| Crystal | Symmetry | Method | Lowest plasma frequency [eV] |
|---|---|---|---|
| Ca18Mg10Zn5Au3 | I4/mmm | ML-DFT (r2SCAN) | 2.7 |
| Ca5Ga9 | Cmcm | ML-DFT (r2SCAN) | 1.7 |
| HfCrMo10 | R3 | ML-DFT (r2SCAN) | 4.3 |
| Au2V2Ga | R3m | ML-DFT (r2SCAN) | 2.0 |
| Ba4AlSi3 | I4_1md | ML-DFT (r2SCAN) | 0.5 |
| Ag3Sn2GeSe6 | C2/m | ML-r2SCAN+rVV10 | 3.1 |
| YSc5Bi4As2 | Pbam | ML-r2SCAN+rVV10 | 1.6 |
| Zr3CoO | Cmcm | ML-DFT (r2SCAN) | 2.0 |
| Sc5Fe4Ga | P4/mmm | ML-DFT (r2SCAN) | 3.1 |
| Mg2Au6Ge | P-3m1 | ML-DFT (r2SCAN) | 5.4 |
| CaTi10Mn2Nb7 | C2 | ML-DFT (r2SCAN) | 1.5 |
| MnCo2Ge6Ir2 | C2/m | ML-DFT (r2SCAN) | 1.8 |